PdAl2Rh (P4/mmm) by ML-r2SCAN meta-GGA => reflectivity at 633 nm 55.7 %